| formula | space group | functional | remark | result |
|---|---|---|---|---|
| Zr₂ScAlSiSnO₁₁ | P1̄, triclinic | ML-r2SCAN meta-GGA | - | shear modulus of elasticity 86 GPa |
| trigonal germanium dioxide (101̄0)/cubic strontium titanate (110) interface | - | ML-r2SCAN+rVV10 with HSE06 band edges | - | valence band lineup (GeO₂ measured from SrTiO₃) -1.53 eV |
| Ag₂In₆Ge | C2/m, monoclinic | ML-r2SCAN meta-GGA | - | predicted Eg 0.00 eV |
| BiLaS3 | R3c | ML-DD-r2SCANH with spin-orbit coupling | - | predicted Eg 2.30 eV |
| a-Ti₅₃W₁₉Zr₂N₂₆ (at.%) | - | ML-r2SCAN meta-GGA | a learned potential made the glass | energy of formation ΔEf -0.72 eV atom⁻¹ |
| cubic barium fluoride (111) covered by monoclinic niobium diarsenide (001) | - | ML-r2SCAN+rVV10 with HSE06 band edges | this method failed a lab check | φBn 2.07 eV |
| Nb₅Cu | Cmmm, orthorhombic | ML-r2SCAN meta-GGA | - | shear modulus of elasticity 43.2 GPa |
| Zr₄Ni₇Ge₆ | Im3̄m, cubic | ML-r2SCAN meta-GGA | - | average linear thermal expansion coefficient at room temperature 11.1 ppm/°C |